K4Be3O5 in Cm
functional: ML-r²SCAN
predicted Eg: 3.73 eV